Estimates, from a fitted model

# ML-estimated characteristic Debye temperature [K]; ML-estimated thermal conductivity [W m⁻¹ K⁻¹]; ML-estimated bulk modulus [GPa]; ML-estimated average volume per atom [Å³]
BaFe2Si9 = 525, 5.2, 110, 15.8
V23C6 = 562, 25.6, 210, 11.8
Zn0.9Be0.1S = 359, 6.2, 81, 19.2
KLu(WS4)2 = 175, 1.68, 24.4, 25
PtAs1.9Ga0.1 = 340, 6.9, 187, 18.0
Ga2P = 341, 8.3, 61, 20
LaOs4In12 (Im-3) = 237, 6.0, 95, 22
Sc0.45Y2.55GaS6 = 326, 1.69, 75, 22